Surrogate-model predictions

compound, method, remark, work of interfacial separation [J m-2]
K (110) (Im-3m)/BaH2 (100) (Pnma), ML-estimated r2SCAN+rVV10, this method failed a lab check: work of separation, 0.28
V6Si5 (010) (Ibam)/CaO (100) (Fm-3m), ML-estimated r2SCAN+rVV10, this method failed a lab check: work of separation, 0.98